A fitted model's guesses for possibly hypothetical materials (not first-principles results):

* interface between crystalline Ni₃Hf and amorphous Al₂O₃: ML-DFT-r2SCAN (remark: a learned potential made the glass) work of adhesion Wad for rigid separation 3.1 J/m^2